Machine-learning estimates for materials that may not exist.

[ML-DFT (r2SCAN)] La₂ScPt₃Si₄ [P4̄m2]: energy width ΔE of the hyperbolic window = 0.00 eV
[ML-DFT (r2SCAN)] Ba₂Sr₄Co₁₈Ge₃Sb₃ [Cmmm]: energy width ΔE of the hyperbolic window = 0.00 eV
[ML-DFT (r2SCAN)] Ca₃YGa₈Ir₁₂ [P6/mmm]: energy width ΔE of the hyperbolic window = 0.00 eV
[ML-DFT (r2SCAN)] TiRu₄Ga₅ [P4/nmm]: energy width ΔE of the hyperbolic window = 0.00 eV
[ML-DFT (r2SCAN)] BaPtAl₄Ge₂ [R3̄m]: energy width ΔE of the hyperbolic window = 0.00 eV
[ML-DFT (r2SCAN)] La₂Zr₂Zn₇Au₉ [P4̄m2]: energy width ΔE of the hyperbolic window = 0.00 eV
[ML-DFT (r2SCAN)] RhGeP [Pmn21]: energy width ΔE of the hyperbolic window = 0.05 eV
[ML-DFT (r2SCAN)] Mg₈Pd₂Au [Amm2]: energy width ΔE of the hyperbolic window = 0.00 eV
[ML-DFT (r2SCAN)] Y3Mg12Cu15BiPd3 [Fmmm]: energy width ΔE of the hyperbolic window = 0.00 eV
[ML-DFT (r2SCAN)] Sr₅Si₂Ni₂Sn₂N₃ [P4/nmm]: energy width ΔE of the hyperbolic window = 0.35 eV
[ML-DFT (r2SCAN)] Y₄Mo₂Al₃C₃ [C2/c]: energy width ΔE of the hyperbolic window = 0.00 eV
[ML-DFT (r2SCAN)] CoAu₈ [I4/mmm]: energy width ΔE of the hyperbolic window = 0.00 eV
[ML-DFT (r2SCAN)] MgAl₃Rh₄ [P4/mmm]: energy width ΔE of the hyperbolic window = 0.00 eV
[ML-DFT (r2SCAN)] CoPd₂Pt₈ [C2/m]: energy width ΔE of the hyperbolic window = 0.00 eV
[ML-DFT (r2SCAN)] Cu12GeSi3 [P4/mmm]: energy width ΔE of the hyperbolic window = 0.00 eV
[ML-DFT (r2SCAN)] Mn₂Sn₅ [R3̄m]: energy width ΔE of the hyperbolic window = 0.00 eV